Hf3Mn2Co (P4/mmm, no. 123) / ML-r2SCAN / energy of formation -0.12 eV/atom
monolayer WSSe (S side down) on Al(111) / ML-r2SCAN+rVV10 / unrelaxed work of separation 0.39 J/m²
1L WSSe (Se side down)/Tl(10-10) / ML-r2SCAN+rVV10 / unrelaxed work of separation 0.37 J/m²
SrNbAs3Rh (P-4m2, no. 115) / ML-r2SCAN / predicted band gap 0.00 eV
C9H14ClN3O3 (P2_1, no. 4) / ML-HSE06 / electronic permittivity 2.61
solid solution of calcium in rhodium at a temperature of 650 K / ML-r2SCAN / free energy of segregation to grain boundaries -1.21 eV
amorphous Si21.6Sc8.2Zn7.4O62.8 / ML-r2SCAN with HSE06's shift (remark: a learned potential made the glass; this method failed a lab check) / predicted Tauc gap 5.80 eV
BaCuMg2Se4 (Cmcm, no. 63), (001) facet / ML-r2SCAN / surface energy 0.41 J/m2
two-layer CoNiS4 / ML-r2SCAN+rVV10 (remark: this method failed a lab check) / work of separation 0.791 J/m²
LiZn(100) [Fd-3m] contact to LaOBr(001) [P4/nmm] / ML-r2SCAN+rVV10 with HSE06 band edges (remark: this method failed a lab check) / electron barrier 0.60 eV
HfNb3Ru3WO20 (P222) / ML-r2SCAN+rVV10 / predicted band gap 0.47 eV
CoAl(100) [Pm-3m]/Bi2Ti4O11(100) [C2/c] interface / ML-r2SCAN+rVV10 (remark: this method failed a lab check) / work of separation 2.12 J/m²